# Approximate values from a learned model for known or invented materials (not first-principles results)

## monolayer phosphorene on Cu(110)
ML-r2SCAN+rVV10 with HSE06 band edges results
remark: this method failed a lab check
electron barrier height: 0.44 eV

## ordered CdSe0.25S0.75 [#31]
ML-r2SCAN+rVV10 results
B_0: 60 GPa

## Hf2Zr2MnZnS8 [C2/m]
ML-DFT-r2SCAN results
direction-averaged coefficient of linear thermal expansion (CLTE) at room temperature: 10.4 ppm/°C

## As2 Ca1 [#12]
ML-r2SCAN+rVV10 results
B_0: 49.1 GPa